Predictions of a model fitted to DFT for materials that may not exist.

We ran ML-DFT (r2SCAN) on InGa2Sn2BO8 in Pnma and found that its electronic dielectric constant is 4.42. When a neutral Cs-site vacancy (V_Cs) in monoclinic Cs3O4RbSn in P21/c, #14 (in the cesium-rich limit) is calculated with ML-DFT (r2SCAN), the E_form is 3.59 eV. We ran ML-HSE06 with spin–orbit coupling on the HgCdTe (Hg fraction 0.375)/CdMgTe (Cd fraction 0.25) heterojunction on CdTe(110) (remark: this method failed a lab check) and found that its valence-band offset (Hg0.375Cd0.625Te minus Cd0.25Mg0.75Te) is 0.68 eV. We ran ML-r2SCAN+rVV10 with HSE06 band edges on single-layer hafnium disulfide contacted by rhodium (111) (remark: this method failed a lab check) and found that its Schottky barrier height for electrons is 0.55 eV.